Estimates, from a fitted model

# ML-estimated band gap [electron volts]; ML-estimated mean atomic volume [Å³]; ML-estimated enthalpy of formation ΔH_f [eV/atom]; ML-estimated thermal conductivity [W m⁻¹ K⁻¹]
Ge2Os | 0.38 15.5 -0.10 6.1
YCdSbO | 1.31 21 -1.8 1.98
PbSe₀.₇S₀.₃ | 0.25 28 -0.50 1.40
Ag₀.₆₇₅Ga₀.₆₂Cr₀.₃₅₄Al₀.₀₁₀₉S₂ | 1.79 20 -0.70 0.65
Y₀.₈Bi₀.₂PO₄ | 5.04 13.0 -3.0 2.52
BaAg₂Sn₀.₆Ge₀.₄Se₄ | 1.47 27 -0.8 0.397
LaGdO3 | 5.60 15.5 -3.8 2.12
BaCeAgS₃ | 2.10 25 -1.9 0.92
Sn₂Nd₂Te₂S₃ (space group R-3m, No. 166) | 0.86 28 -1.3 0.80
Sr₀.₂₄Ca₂.₇₆AgO₄ | 1.61 13.8 -2.5 5.1
Sm₂.₆La₀.₄Te₄ | 0.64 31 -1.7 0.92
K₂HgTe₄Ge | 1.10 33 -0.60 0.55
In₀.₄Bi₀.₆SnAsSe | 0.44 27 -0.28 0.77
CsHf2Zr6VS19 | 1.14 24 -1.7 1.59
Sr₂TmNbO₆ | 3.90 13.8 -3.4 2.48
DyBi₃S₆ | 0.94 25 -0.79 0.69
InGa(BO3)2 | 5.18 9.5 -2.4 9.7
Ba3Mn2MoO9 | 1.17 13.4 -2.7 2.01
BiCr2.4Ga0.6La4O12 | 2.36 12.9 -3.0 1.92
BaAg₂GeTe₃S | 1.15 30 -0.67 0.445
Ga₀.₆₁₅Cu₀.₆₅Ge₀.₃₇₅S₁.₉₅O₀.₀₅ | 2.31 19.7 -0.67 1.71
Ba₃La₂P₄Se₁₆ | 2.31 29 -1.2 0.69
CdTe₀.₈₂Se₀.₁₈ (space group P6₃mc, No. 186) | 1.44 32 -0.55 1.92
KCu₂AuS₄ | 1.42 21 -0.45 0.84
LiErSe₂ | 2.83 23 -1.9 2.33
YAgTe₀.₅S₁.₅ | 1.95 24 -1.4 0.82
RbCuAsO₄ | 2.54 15.9 -1.5 2.46
Zn0.91Hg0.09Se | 2.04 23 -0.79 3.12
Zr₀.₈₅Ge₀.₁₅Se₂.₈₇ | 1.09 24 -1.2 1.75
SrCdGeO₄ | 3.87 14.8 -2.3 2.41
Sr₂BeCu₂(SO)₂ | 2.91 15.1 -1.9 1.97
Na₂HgGe₂S₆ | 2.69 24 -0.69 0.87